Surrogate-model predictions

crystal  system  theory  migration barrier [eV]
4H-silicon carbide  diffusion of the Fe_C-V_C complex, charge state 0  estimated r²SCAN  4.71
polar orthorhombic hafnia  interstitial Ti diffusion, charge state +1  surrogate HSE  2.81